ML-DFT-r2SCAN gives tetragonal Co₂NiGa [P4/mmm] a reflectance at 633 nm of 62 %.
ML-DFT-r2SCAN gives rhombohedral ScWB₂ [R-3m] a reflectance at 633 nm of 50 %.
ML-DFT-r2SCAN predicts that hexagonal Hf₃Ti₂Al₃Au₈ [P-6m2] has a reflectance at 633 nm of 53 %.
ML-DFT-r2SCAN gives hexagonal Mo₅Ge₃W [P6₃/mcm] a reflectance at 633 nm of 60 %.
ML-DFT-r2SCAN predicts that tetragonal TiYSn₆ [P4/mmm] has a reflectance at 633 nm of 67 %.
ML-DFT-r2SCAN predicts that tetragonal Co₃Pt₄ [I4/mmm] has a reflectance at 633 nm of 70 %.
ML-r²SCAN+rVV10 predicts that hexagonal SrTa₃Se₆ [P6₃/mcm] has a reflectance at 633 nm of 33 %.
ML-DFT-r2SCAN predicts that Sr2Ir5Si4 [Fmmm] has a reflectance at 633 nm of 52 %.
ML-DFT-r2SCAN predicts that Sc4Al3FeIr4Ru4 [Cmm2] has a reflectance at 633 nm of 50 %.
ML-DFT-r2SCAN gives Ta2Nb6FeCu3Pt24 [C2/m] a reflectance at 633 nm of 59 %.
ML-DFT-r2SCAN gives orthorhombic Mg₃VPd [Cmcm] a reflectance at 633 nm of 63 %.
ML-DFT-r2SCAN gives orthorhombic ScPd₂Cu [Pmmn] a reflectance at 633 nm of 49 %.
ML-DFT-r2SCAN predicts that orthorhombic La₆MgRu₅ [Immm] has a reflectance at 633 nm of 55 %.
ML-DFT-r2SCAN gives GdFeSb2 [P4/nmm] a reflectance at 633 nm of 50 %.
ML-DFT-r2SCAN gives cubic ZnCr₂CoCu₁₀ [Pn-3] a reflectance at 633 nm of 63 %.
ML-DFT-r2SCAN gives Y3RhIr2Mg3 [R-3m] a reflectance at 633 nm of 57 %.